At the ML-r²SCAN with HSE06 band edges level, the point defect V_O in BaSiO3 (P4mm, tetragonal) (remark: further charges may be stable) shows a (-/0) charge transition level above the VBM of 4.58 eV.

At the ML-r²SCAN+rVV10 with HSE06 band edges level, single-layer MoSSe (S side down) in contact with Cu3Au(111) (remark: this method failed a lab check) shows an Ec − EF at the interface of 0.39 eV.

At the ML-HSE06 hybrid DFT level, YScP2O8 (F222, orthorhombic) shows an estimated band gap Eg of 6.42 eV.

At the ML-r²SCAN+rVV10 level, Zr0.68Si0.32O0.8N0.8 glass (remark: a learned potential made the glass) shows a formation energy relative to the pure elements of -2.41 eV per atom.

At the ML-r2SCAN meta-GGA level, the (121) surface of perovskite ErScO3 (remark: 4f levels left out) shows an ionization potential (IP) of 6.41 eV.

At the ML-HSE06 hybrid DFT level, amorphous Si89Tb11 oxide (remark: a learned potential made the glass) shows an estimated bandgap with tail states of 6.03 eV.

According to ML-r²SCAN+rVV10 with HSE06 band edges, PtGe(101) on BaSi2O5(100) (remark: this method failed a lab check) has an Ec − EF at the interface of 3.52 eV.

At the ML-r²SCAN+rVV10 level, B0.6Al0.26Si0.14O1.05N0.35 glass (remark: a learned potential made the glass) shows a dens. of 2.28 g/cm³.

According to ML-DFT (PBEsol), the (11-22) surface of V9InSi2 (P-3c1, trigonal) has an electron work function of 4.12 eV.

According to ML-r2SCAN meta-GGA, Pt3Au on amorphous HfO2 (remark: a learned potential made the glass) has a work per unit area to separate the interface without relaxation of 1.22 J m⁻².

At the ML-r2SCAN meta-GGA level, CrB on top of GaAs(110) shows a specific interface energy γi of 2.19 J m⁻².

According to ML-r²SCAN+rVV10, MgO-SrO glass (molar ratio 79:21) (remark: a learned potential made the glass) has a dens. of 3.37 g/cm³.